Zr2Sc16ZnNiPd2 (space group Imm2) / ML-r2SCAN / resistivity–mean free path product along the best axis: 28.1 ×10⁻¹⁶ Ω m²
Na8Zn3Ni9O16 (space group P-4) / ML-r2SCAN shifted to the HSE06 gap / birefringence (λ = 589 nm): 0.057
Sc4PtC2Sb (space group P63/m) / ML-r2SCAN / v_l: 5.47 km s⁻¹
MgPd2In5 (space group Pbam) / ML-r2SCAN / E_form (SOC): -0.38 eV/atom
La10CrGaAu2N3 (space group P6/mmm) / ML-r2SCAN / imaginary part of the interband dielectric function at 5 eV: 6.57
SrNbIrSb2 (space group I-4m2) / ML-r2SCAN / Weiss temperature: 82 K
Ga6InSn (space group P4/mmm) / ML-r2SCAN / imaginary part of the interband dielectric function at 1.25 eV: 45.7
BaSPt2Si2 (space group P-3m1) / ML-r2SCAN / ħω of the lowest plasmon: 13.9 eV
RuAs3O9 (space group P-1) / ML-r2SCAN shifted to the HSE06 gap / estimated energy difference ΔE (absorption onset minus band gap): 0.084 eV
Nb2W2Mn (space group C2/m) / ML-r2SCAN / elastic constant C66: 80.5 GPa
Er2Cu3GaAl4 (space group P-4m2) / ML-r2SCAN / intensity reflection coefficient at 650 nm: 49.8 %
Ta2C on c-BN(001) / ML-r2SCAN with HSE06 band edges (remark: this method failed a lab check) / barrier height Φ_Bp: 2.87 eV
cubic CuI (110)/RuSb2 (101), fit 2 / ML-r2SCAN+rVV10 / closest atomic contact across the interface: 2.49 Å
RhV3Mo4 (space group P4/mmm) / ML-r2SCAN / intensity reflection coefficient at 450 nm: 59.6 %
Hf2ZnPdSb2 (space group I-42d) / ML-r2SCAN / maximum phonon gap: 3 1/cm
MgNiScTaO6 (space group R3) / ML-r2SCAN+U / highest phonon frequency ω_max: 786 1/cm